La₆Cu₃NiMoO₁₇ (C2/c, No. 15) was studied in ML-r2SCAN+U, where its B_0 equals 151 GPa.
Within ML-r²SCAN, Y₆In₃NiPt₁₃ (Cmmm, No. 65) is found to have a B_0 of 148 GPa.
Within ML-r²SCAN, Sr₆NpRhO₁₀ (Pbam, No. 55) is found to have a B_0 of 102 GPa.
Ho₃ErCr₄SiGe₃ (Pmmm, No. 47) was studied in ML-r²SCAN, where its B_0 equals 85 GPa.
AlZrSbO₆ (P4₂nm, No. 102) was studied in ML-r²SCAN, where its B_0 equals 217 GPa.
NbGa₃Po₄ (P4̄3m, No. 215) was studied in ML-r²SCAN, where its B_0 equals 22 GPa.
Within ML-r2SCAN+U, V2(SbS4)3 (P4/mmm) is found to have a B_0 of 29 GPa.
Within ML-r2SCAN+rVV10, La₂SnO₅ (I4̄c2, No. 120) is found to have a B_0 of 110 GPa.
Ca₆Y₂AlBr₃O₉ (P6₃, No. 173) was studied in ML-r²SCAN, where its B_0 equals 72 GPa.
Within ML-r²SCAN, Sc₆Ti₉Sb₂Se₁₉ (P2₁/c, No. 14) is found to have a B_0 of 67 GPa.
VAsO₅ (vanadium(V) oxide arsenate) (P2₁2₁2₁, No. 19) was studied in ML-r2SCAN+U+rVV10, where its B_0 equals 37 GPa.
Within ML-r²SCAN, LaPd3As2 (C2/m) is found to have a B_0 of 121 GPa.
HfAl₂C₂ (P3̄m1, No. 164) was studied in ML-GGA-PBEsol, where its B_0 equals 180 GPa.
Within ML-GGA-PBEsol, Ti₈Co₂₇Ge₃Mo₄C₆ (R3m, No. 160) is found to have a B_0 of 266 GPa.
Within ML-r²SCAN, SiNb3Rh2C2 (P63/mmc) is found to have a B_0 of 247 GPa.
Ti2Ni-type PdMg₂ was studied in ML-GGA-PBEsol, where its B_0 equals 77 GPa.